These calculated values have been blurred a little, so none is exact

[approximate HSE06] m-ZrO2, Ga substituting for Zr paired with a La atom occupying a Zr site (remark: the host may rearrange around Ga_Zr–La_Zr(+1); a lower state of Ga_Zr–La_Zr(+1) may be missing; the host may rearrange around Ga_Zr(+1)): complex binding energy for total charge +1 = 2.06 eV
[approximate HSE06] α-quartz SiO2, complex of Ga at a Si site and a S atom occupying an O site: transition level for 0/-1 relative to the VBM = 3.01 eV